Rough figures, taken from calculations and perturbed at random

crystal, space group, system, method, remark, result
zinc-blende AlAs, -, point defect V_{As}, approximate HSE06, -, transition level above valence band (+3/+1) 0.11 eV
α-quartz SiO2, -, (As_{Si} + Ga_{Si}) complex, approximate HSE06, -, transition level above valence band (+1/0) 0.65 eV
α-Al2O3, -, (Si_{Al} + V_{Al}) complex, approximate HSE06, Si_Al–v_Al can rearrange into a lower defect; v_Al can rearrange into a lower defect, binding energy (positive if they attract) (Si_Al(+1) + v_Al(-2) → Si_Al–v_Al(-1)) 1.22 eV
monoclinic HfO2, -, (N_{O} + Li_{i}) complex, approximate HSE06, -, binding energy (positive if they attract) (N_O(+1) + Li_i(+1) → N_O–Li_i(+2)) 0.44 eV
rutile SnO2, P42/mnm, Zn on Sn's site next to interstitial H, approximate HSE06, -, binding energy (positive if they attract) (Zn_Sn(-2) + H_i(+1) → Zn_Sn–H_i(-1)) 1.45 eV
ordered Hf0.5Zr0.5O2, Pc, "(Al_{Hf} + Ti_{Hf}) complex, an ordered alloy", approximate HSE06, Al_Hf–Ti_Hf can rearrange into a lower defect, transition level above valence band (-2/-3) 5.31 eV
beta-Ga2O3, C2/m, In on Ga's site next to a vacancy of Ga, approximate HSE06, In_Ga–v_Ga(-3) may not be converged; In_Ga–v_Ga can rearrange into a lower defect, transition level above valence band (-2/-3) 2.22 eV
rhombohedral YOF, R-3m, "Hf hopping between interstitial positions, 2+ charge state, unpaired electrons: 2", approximate HSE06, "If the spin changes on the way, to 0 unpaired electrons, the barrier in r2SCAN could be as low as 3.91 eV", migration barrier (within the (0 0 1) plane) 3.9 eV